Learned estimates of DFT results for possibly hypothetical materials (not simulated directly)

1. NbAs(001)/TlBr(110) interface: ML-r²SCAN+rVV10 (remark: this method failed a lab check) work of separation 1.75 J m⁻²
2. RuS₂(100)/GaP(110) interface: ML-r²SCAN+rVV10 (remark: this method failed a lab check) work of separation 1.22 J m⁻²